PtIn2 on Ge(111); ML-r2SCAN; γ$_{int}$: 0.72 J/m²
indium phosphide (001) contacted by diruthenium phosphide; ML-r2SCAN; γ$_{int}$: 0.71 J/m²